Surrogate-model predictions

Within ML-predicted r²SCAN+rVV10, the HfRu(110) (Pm-3m)/yttrium antimonide (100) (Fm-3m) interface is found to have a work per unit area to separate the interface into two free surfaces of 2.2 J/m2. Within ML-predicted r²SCAN+rVV10, the titanium silicon carbide (10-12) (P63/mmc)/titanium aluminide (001) (P4/mmm) interface is found to have a work per unit area to separate the interface into two free surfaces of 4.2 J/m2. Pm-3m LuMg(110) on I-42d CuGaS2(110) was studied in ML-predicted r²SCAN+rVV10 (remark: this method failed a lab check: work of separation), where its work per unit area to separate the interface into two free surfaces equals 2.4 J/m2. Within ML-predicted r²SCAN+rVV10, the Ti3Se4(10-10) (P63/m)/vanadium dihydride (110) (Fm-3m) interface is found to have a work per unit area to separate the interface into two free surfaces of 1.7 J/m2. Fm-3m Cu(100) on I-42m NiSi3P4(100) was studied in ML-predicted r²SCAN+rVV10 (remark: this method failed a lab check: work of separation), where its work per unit area to separate the interface into two free surfaces equals 2.3 J/m2. the Ba2Nb5O9(001) (P4/mmm)/aluminum arsenide (110) (F-43m) interface was studied in ML-predicted r²SCAN+rVV10 (remark: this method failed a lab check: work of separation), where its work per unit area to separate the interface into two free surfaces equals 0.9 J/m2. the molybdenum dioxide (100) (P42/mnm)/gadolinium scandate (110) (Pnma) interface was studied in ML-predicted r²SCAN+rVV10 (remark: this method failed a lab check: work of separation), where its work per unit area to separate the interface into two free surfaces equals 1.5 J/m2. Within ML-predicted r²SCAN+rVV10, the chrome carbide (001) (Pnma)/indium monosulfide (100) (Pnnm) interface (remark: this method failed a lab check: work of separation) is found to have a work per unit area to separate the interface into two free surfaces of 2.2 J/m2. Within ML-predicted r²SCAN+rVV10, the Ba2ZrO4(001) (I4/mmm)/silver selenate (001) (Fddd) interface is found to have a work per unit area to separate the interface into two free surfaces of 0.8 J/m2. Within ML-predicted r²SCAN+rVV10, the ruthenium dioxide (100) (P42/mnm)/Ca4As2O(101) (I4/mmm) interface (remark: this method failed a lab check: work of separation) is found to have a work per unit area to separate the interface into two free surfaces of 1.8 J/m2. the gallium phosphide (110) (F-43m)/calcium stannate (001) (Pnma) interface was studied in ML-predicted r²SCAN+rVV10, where its work per unit area to separate the interface into two free surfaces equals 1.4 J/m2. Within ML-predicted r²SCAN+rVV10, the tantalum monoboride (010) (Cmcm)/strontium titanate (110) (Pm-3m) interface (remark: this method failed a lab check: work of separation) is found to have a work per unit area to separate the interface into two free surfaces of 2.8 J/m2. the Nb2B3(111) (Cmcm)/molybdenum(111) (Im-3m) interface was studied in ML-predicted r²SCAN+rVV10, where its work per unit area to separate the interface into two free surfaces equals 4 J/m2. Within ML-predicted r²SCAN+rVV10, the HfRu(111) (Pm-3m)/Ni2In3(01-11) (P-3m1) interface is found to have a work per unit area to separate the interface into two free surfaces of 3.5 J/m2. the zirconium triselenide (001) (P21/m)/neodymium gallate (110) (Pnma) interface was studied in ML-predicted r²SCAN+rVV10, where its work per unit area to separate the interface into two free surfaces equals 0.4 J/m2. the ruthenium diboride (001) (Pmmn)/copper gallium diselenide (101) (I-42d) interface was studied in ML-predicted r²SCAN+rVV10 (remark: this method failed a lab check: work of separation), where its work per unit area to separate the interface into two free surfaces equals 2 J/m2.